Estimates for ideal, clean interfaces

crystal & functional & remark & work of separation [J/m2] \\
\hline
Mo$_{3}$Ge(100)/platinum(II) sulfide (101) interface & ML-r2SCAN+rVV10 & this method failed a lab check: work of separation & 2.84 \\
Im-3m K(100) on Fd-3m Fe3O4(100) & ML-r2SCAN+rVV10 & - & 1.12 \\
PtCoO$_{2}$(01$\bar{1}$2)/TlAsS$_{2}$(001) interface & ML-r2SCAN+rVV10 & this method failed a lab check: work of separation & 0.9 \\
Im-3m Li(110) on Fm-3m Pd(111) & ML-r2SCAN+rVV10 & - & 3.15 \\
Fm-3m Ni(100) on R-3c InF3(01-12) & ML-r2SCAN+rVV10 & this method failed a lab check: work of separation & 1.18 \\
titanium nitride (001)/lanthanum hexaboride (111) & ML-r2SCAN+rVV10 & this method has passed no lab check, and failed one on pairs that react & 0.96 \\
copper(110)/lanthanum oxychloride (001) interface & ML-r2SCAN+rVV10 & this method failed a lab check: work of separation & 0.52 \\
ruthenium dioxide (101)/silver metagermanate (010) interface & ML-r2SCAN+rVV10 & this method failed a lab check: work of separation & 1.7 \\
I4/mmm ZrH2(101) on P42/mnm TaO2(100) & ML-r2SCAN+rVV10 & - & 1.68 \\
hafnium(10$\bar{1}$1)/orthorhombic barium titanate (010) interface & ML-r2SCAN+rVV10 & this method failed a lab check: work of separation & 2.7 \\
Cmce CoGe2(110) on Cmcm Sr3Sn2O7(100) & ML-r2SCAN+rVV10 & this method failed a lab check: work of separation & 1.39 \\
molybdenum phosphide (10$\bar{1}$0)/Si$_{3}$Ge(112) [diamond structure (110)] interface & ML-r2SCAN+rVV10 & this method failed a lab check: work of separation & 2.08 \\
I4/mmm MoSi2(110) on Fm-3m TiN(100) & ML-r2SCAN+rVV10 & - & 1.83 \\
P-6m2 LiPd(10-10) on C2/m NbAs2(10-1) & ML-r2SCAN+rVV10 & - & 2.45 \\
Cmcm ZrSi(010) on Fd-3m YIr2(100) & ML-r2SCAN+rVV10 & - & 4.27 \\
P63/mcm Sc5Si3(10-10) on Cmcm HfGe2(010) & ML-r2SCAN+rVV10 & - & 2.98 \\
niobium phosphide (103)/YGe(111) interface & ML-r2SCAN+rVV10 & - & 2.13 \\
gallium antimonide (100)/KPrS$_{2}$(10$\bar{1}$4) interface & ML-r2SCAN+rVV10 & - & 0.62 \\
titanium digermanide (010)/cubic lanthanum(100) interface & ML-r2SCAN+rVV10 & - & 2.47 \\
Nb$_{3}$B$_{4}$(001)/InPS$_{4}$(100) interface & ML-r2SCAN+rVV10 & this method failed a lab check: work of separation & 2.05 \\
Cu3Au(111) on B-ended VB2(0001) (aluminium diboride structure) & ML-r2SCAN+rVV10 & this method has passed no lab check, and failed one on pairs that react & 3.17 \\
rhodium(111)/bismuth selenide (0001) interface & ML-r2SCAN+rVV10 & this method failed a lab check: work of separation & 1.49 \\
P63/mmc PtSb(10-10) on P6/mmm YCu5(10-10) & ML-r2SCAN+rVV10 & - & 2.34 \\
Ba(110) on Al2O3(01−12) (corundum structure) & ML-r2SCAN+rVV10 & this method failed a lab check: a work of adhesion's change between two substrates & 0.94 \\